formula; method; electron barrier [eV]
Pt3Sn (111) on a NaF (110) (rock salt structure) substrate; ML-r2SCAN+rVV10 with HSE06 band edges; 3.9